Machine-learning estimates for materials that may not exist:

ML-r²SCAN run on amorphous Co68Ga16Zr8B8 (remark: a learned potential made the glass; the modulus is about 15% above a fully relaxed glass's) finished: modulus of elasticity = 137 GPa
ML-r²SCAN run on (001)-oriented NpSbTe surface [No. 11] finished: work function φ = 4.7 eV
ML-r²SCAN+rVV10 run on non-crystalline La₀.₇Zr₀.₃Ox (remark: a learned potential made the glass) finished: density (d) = 6.0 g/cm^3
ML-r²SCAN+rVV10 with HSE06 band edges run on Ti₃C₂Cl₂ contact to monolayer HfSe₂ (remark: this method failed a lab check) finished: n-type Schottky barrier = 0.2 eV
ML-r²SCAN run on (011̄2)-oriented Na₂Cd₃F₈ surface [No. 166] finished: E_surf = 0.4 J m-2
ML-r²SCAN run on (014)-oriented TiAlSiSnGeRu surface [No. 2] finished: E_surf = 1.2 J m-2
ML-r²SCAN with HSE06 band edges run on ZrSi2 on GaN(0001) (remark: this method failed a lab check) finished: n-type Schottky barrier = 0.5 eV
ML-r²SCAN+rVV10 run on Td-WTe₂ contact to monolayer GaS finished: ideal work of separation (unrelaxed) = 0.2 J m-2